Rough figures, taken from calculations and perturbed at random.

Density functional theory with approximate DFT-r2SCAN puts the activation energy of diffusion for Ge migration by the vacancy mechanism in Ta (Im-3m, bcc, on Ta's site, paired with a vacancy of Ta) at about 3.52 eV.
The entry for the tin interstitial at site 1 (2 Ti and 6 Si neighbours) in an amorphous Ti0.50Si0.50 contact layer on silicon (sample 8) records the approximate r2SCAN (VASP, relaxed, spin orbit: False) shift of the electron barrier as 0.0 eV.
With the approximate DFT-r2SCAN functional, the segregation energy (from the interior of AlAs) for Al- or Ga-site Cd at the AlAs-on-GaAs(001) interface (0.78 × 10¹⁴ atoms per square centimeter) works out to -0.2 eV.
Evaluating the shift of the electron barrier for Al for Si in plane 3 (site 1, with 4 Si as neighbours) at a contact of amorphous Ti0.50Si0.50 on Si, sample 11 with approximate r2SCAN (Ansatz, unrelaxed) gives about 0.30 eV.
For a vacant lanthanum site neighboring nitrogen substituting for oxygen (Va_La–N_O) in rhombohedral perovskite LAO, the transition level above valence band (-3/-4) at the approximate DFT-r2SCAN level of theory is 1.96 eV.
Property: valence offset (film less substrate); system: a film of monoclinic Al2O3(100) on cubic SrTiO3(100); approximate r2SCAN+rVV10 with HSE06 band edges value: about -0.43 eV.
The approximate r2SCAN (Ansatz, on a learned potential's structure, mesh ang: 32) data give the segregation energy per defect for a Σ13(510) grain boundary in Mo with vacancies at both the loose site and the tight site as -3.42 eV.
Here the binding energy (positive if they attract) (between neutral defects) for a hydrogen interstitial neighboring oxygen substituting for phosphorus (H_i–O_P) in zinc-blende indium(III) phosphide (F-43m) (remark: O_P–H_i(0) has rearranged away from the named sites) is given by approximate DFT-HSE06 as 1.73 eV.
Based on approximate r2SCAN+rVV10 with HSE06 band edges, the conduction offset (film less substrate) for F-43m SiC(111)B on Pmc21 InGaN2(100) [wurtzite (11-20)] is estimated at 1.0 eV.
With approximate DFT-r2SCAN, the lowest energy found relative to the nearest pair (charge +2, 3.23 Å apart) for O on N's site next to Sn on Ga's site in wurtzite GaN (P63mc) is about -0.29 eV.
The predicted lowest energy found relative to the nearest pair (charge 0, 5.68 Å apart) for substitutional silicon neighboring substitutional silicon (Si_Ge–Si_Ge) in diamond-cubic germanium (Fd-3m), using approximate DFT-r2SCAN, is 0.0 eV.
System: Cd on Ga's site next to Zn on Ga's site in zinc-blende GaP (F-43m); functional: approximate DFT-HSE06; transition level below conduction band (-1/-2): about 1.83 eV.
The segregation energy per defect for a (10-11) grain boundary in Ru with C in hole 1 and C in hole 2, according to approximate DFT-r2SCAN, is -0.52 eV.
The approximate PBE0 data give the transition level above valence band (+3/+2) for tungsten substituting for hafnium neighboring fluorine substituting for oxygen (W_Hf–F_O) in HZO (HfZrO4) (Pc, ordered alloy) as 3.2 eV.
In approximate r2SCAN+rVV10 with HSE06 band edges, the valence offset (film less substrate) associated with a film of tetragonal CuAlS2(110) on cubic SiC2N4(110) is about 2.1 eV.
Density functional theory with approximate DFT-r2SCAN puts the migration barrier (along [0 0 1]) for Mg migration by the interstitial mechanism in TiO2 (P42/mnm, rutile, charge +2) at 0.84 eV.
Within approximate r2SCAN with HSE06 band edges, the hole barrier for TiZn3 deposited on Si(110) (remark: this method failed its lab check) comes to 0.7 eV.
If approximate DFT-HSE06 is used for beryllium substituting for aluminum neighboring beryllium substituting for aluminum (Be_Al–Be_Al) in 2H-aluminum nitride (remark: the host may rearrange around Be_Al–Be_Al(+1)), the resulting metastable transition level below conduction band (+1/0) is about 4.94 eV.
